Estimates for ideal, clean interfaces

{"compound": "Sc₅Ge₃(101̄1) with a Zr₅Al₃C(101̄1) overlayer", "method": "ML-estimated r²SCAN+rVV10", "work of separation [J/m²]": 3.2}
{"compound": "tantalum digermanide (101̄1) with a niobium(110) overlayer", "method": "ML-estimated r²SCAN+rVV10", "work of separation [J/m²]": 3.6}
{"compound": "P6/mmm CoSn(20-21) on I4/m Hf5Te4(110)", "method": "ML-estimated r²SCAN+rVV10", "work of separation [J/m²]": 1.3}
{"compound": "ditungsten boride (211) with a pentatungsten trisilicide (110) overlayer", "method": "ML-estimated r²SCAN+rVV10", "work of separation [J/m²]": 5.2}
{"compound": "Pm-3m VRh3(111) on Im-3m Fe(111)", "method": "ML-estimated r²SCAN+rVV10", "work of separation [J/m²]": 4.3}
{"compound": "PbBi₂S₄(001) with an aluminum(110) overlayer", "method": "ML-estimated r²SCAN+rVV10", "remark": "this method failed a lab check: work of separation", "work of separation [J/m²]": 1.1}
{"compound": "niobium monoboride (010) with a V₃S(110) overlayer", "method": "ML-estimated r²SCAN+rVV10", "work of separation [J/m²]": 5}
{"compound": "tetragonal molybdenum dioxide (001) with a hexagonal carbon(0001) overlayer", "method": "ML-estimated r²SCAN+rVV10", "work of separation [J/m²]": 0.5}
{"compound": "copper gallium diselenide (101) with a ruthenium(101̄1) overlayer", "method": "ML-estimated r²SCAN+rVV10", "remark": "this method failed a lab check: work of separation", "work of separation [J/m²]": 2.3}
{"compound": "tantalum(110) with a FeAl₃Si₂(110) overlayer", "method": "ML-estimated r²SCAN+rVV10", "work of separation [J/m²]": 3.8}
{"compound": "TaRu(110) with an AlB2-type yttrium disilicide (101̄0) overlayer", "method": "ML-estimated r²SCAN+rVV10", "work of separation [J/m²]": 3.5}
{"compound": "magnesium dititanate (110) with a Pd₇Se₄(100) overlayer", "method": "ML-estimated r²SCAN+rVV10", "remark": "this method failed a lab check: work of separation", "work of separation [J/m²]": 1}